# Learned estimates of DFT results for materials that may not exist (not first-principles results)

With ML-r2SCAN, we obtain for Hf5Pb2C3 (I4/mmm) a maximum plasma energy ħω_p of 4.73 eV.

Calculations on a neutral O monovacancy (VO) in rhombohedral Hf3O (R32) (O-rich conditions) with ML-r2SCAN yield an E_f (unrelaxed) of 6.0 eV.

Calculations on orthorhombic La3GaN (Cmcm) with ML-r2SCAN yield an elastic constant C11 of 95 GPa.

With ML-r²SCAN+rVV10, we obtain for orthorhombic Rb6Li3La3Al6Sb14 (Ibam) a splitting of the top two valence bands of 0.008 eV.